| Formula | Space group | Theory | Result |
|---|---|---|---|
| InRh5O8 | F-43m | ML-DFT-r2SCAN | R at λ = 550 nm 29.5 % |
| Mg2CrRh9 | P4/mmm | ML-DFT-r2SCAN | elastic constant C66 135.3 GPa |
| Pb4PtK | No. 71 | ML-DFT-r2SCAN | volume-normalised absorption cross-section of a small spherical particle in water over 400–700 nm 16.7 μm²/μm³ |
| CeCu3Ni4O12 | Im-3 | ML-r²SCAN+U | bulk/shear modulus ratio 2.28 |
| ordered Zr4Si0.75Ge0.25SN2 | No. 187 | ML-DFT-r2SCAN | interband imaginary permittivity ε″ at 1.25 eV 32.7 |
| CoTaSi3 | No. 65 | ML-DFT-r2SCAN | ω_p,min 2.09 eV |
| Cu5Hf3 | No. 123 | ML-DFT-r2SCAN | cohesive energy (E_coh) 4.92 eV atom⁻¹ |
| ZnGa4Ca5 | No. 123 | ML-DFT-r2SCAN | interband imaginary permittivity ε″ at 1 eV 12.1 |
| Mo2Co5Mn | I4/mmm | ML-DFT-r2SCAN | Debye temp. 487 K |
| MgHgZn2S4 | I-42m | ML-r²SCAN+rVV10 shifted to the HSE06 gap | direct absorption onset at α = 1 μm⁻¹ 2.73 eV |
| Bi2Zn2Ir3 | No. 160 | ML-r²SCAN+rVV10 | Poisson's ratio ν 0.372 |
| ZnNiCoSc | No. 216 | ML-DFT-r2SCAN | interband imaginary permittivity ε″ at 2 eV 19.2 |
| Be3MgO4 | No. 121 | ML-DFT-r2SCAN | largest longitudinal piezoelectric stress constant 0.54 C/m² |
| Pu4Bi3Ge12 | No. 1 | ML-r²SCAN+rVV10 | absolute spin polarisation at the Fermi level 0.3 % |
| F-43m CdSe(100) on P-3m1 CaO2H2(0001), fit 2 | - | ML-r²SCAN+rVV10 | interface dipole barrier 1.79 eV |
| Zn9Te11Rh6S13 | No. 173 | ML-r²SCAN+rVV10 | m_h* along c 1.45 mₑ |